Estimated by a model fitted to DFT

When Nd(0001) [P63/mmc]/GaGeTe(0001) [R-3m] is calculated with ML-r²SCAN+rVV10 (remark: this method failed a lab check: work of separation), the work of separation per unit area is 1.1 J/m2.
We ran ML-r²SCAN+rVV10 on ZnTe(110) [F-43m]/FeSi(110) [P213] and found that its work of separation per unit area is 1.64 J/m2.
When I41/amd WB(112) on C2/m MgV2O6(001) is calculated with ML-r²SCAN+rVV10 (remark: this method failed a lab check: work of separation), the work of separation per unit area is 1.08 J/m2.
When TiSi2(010) [Fddd]/Ga2O3(0001) [R-3c] is calculated with ML-r²SCAN+rVV10 (remark: this method failed a lab check: work of separation), the work of separation per unit area is 1.7 J/m2.
When Hf2Te(001) [C2/m]/SrMg(100) [Pm-3m] is calculated with ML-r²SCAN+rVV10, the work of separation per unit area is 1.06 J/m2.
We ran ML-r²SCAN+rVV10 on Ti2AlN(0001) [P63/mmc]/Tl(10-11) [P63/mmc] and found that its work of separation per unit area is 2.44 J/m2.
We ran ML-r²SCAN+rVV10 on Pnma Ir2Si(010) on Pm-3m ThTe(110) and found that its work of separation per unit area is 3.19 J/m2.
When the LaInO3(100)–K(110) interface is calculated with ML-r²SCAN+rVV10 (remark: this method failed a lab check: a work of adhesion's change between two substrates), the interface separation energy is 0.9 J/m2.
When TaN(100) [Fm-3m]/TbN(100) [Fm-3m] is calculated with ML-r²SCAN+rVV10 (remark: this method failed a lab check: work of separation), the work of separation per unit area is 2.15 J/m2.
When TaN(100) [Fm-3m]/BaNbO3(100) [Pm-3m] is calculated with ML-r²SCAN+rVV10, the work of separation per unit area is 1.69 J/m2.
When P63/mmc Zr(0001) on Pa-3 PtAs2(110) is calculated with ML-r²SCAN+rVV10 (remark: this method failed a lab check: work of separation), the work of separation per unit area is 3.63 J/m2.
We ran ML-r²SCAN+rVV10 on BaTe3(100) [P-421m]/AlAs(111)A [F-43m] and found that its work of separation per unit area is 0.89 J/m2.
When Nb2C(100) [Pnma]/W(110) [Im-3m] is calculated with ML-r²SCAN+rVV10, the work of separation per unit area is 4.02 J/m2.
When Pd4Se(100) [P-421c]/SrO(100) [Fm-3m] is calculated with ML-r²SCAN+rVV10 (remark: this method failed a lab check: work of separation), the work of separation per unit area is 1.29 J/m2.
We ran ML-r²SCAN+rVV10 on K3Bi(0001) [P63/mmc]/Cu2ZnSiTe4(103) [I-42m] and found that its work of separation per unit area is 0.8 J/m2.
We ran ML-r²SCAN+rVV10 on Fm-3m Cu(111) on Fm-3m TiC(100) and found that its work of separation per unit area is 2.51 J/m2.
When Pm-3m ZrRu(110) on P42/mnm CrO2(101) is calculated with ML-r²SCAN+rVV10, the work of separation per unit area is 3.78 J/m2.
When TiN(001) on O-ended PdCoO2(0001) (delafossite structure) is calculated with ML-r²SCAN+rVV10 (remark: this method has passed no lab check, and failed one on pairs that react), the interface separation energy is 3.63 J/m2.
When the Ti2N(101)–Pt3Sn(111) interface is calculated with ML-r²SCAN+rVV10 (remark: this method has passed no lab check, and failed one on pairs that react), the interface separation energy is 3.69 J/m2.
When the LaScO3(001)–In(101) interface is calculated with ML-r²SCAN+rVV10 (remark: this method failed a lab check: a work of adhesion's change between two substrates), the interface separation energy is 0.75 J/m2.
When Ir3Ge7(110) [Im-3m]/Sc3InN(110) [Pm-3m] is calculated with ML-r²SCAN+rVV10, the work of separation per unit area is 2.95 J/m2.
We ran ML-r²SCAN+rVV10 on K2SnCl6(100) [Fm-3m]/Cs2SnCl6(100) [Fm-3m] and found that its work of separation per unit area is 0.23 J/m2.
We ran ML-r²SCAN+rVV10 on TiB2(0001) [P6/mmm]/NiSi(001) [Pnma] and found that its work of separation per unit area is 4.49 J/m2.
We ran ML-r²SCAN+rVV10 on TiAl3(112) [I4/mmm]/NaBiO3(0001) [R-3] (remark: this method failed a lab check: work of separation) and found that its work of separation per unit area is 6.18 J/m2.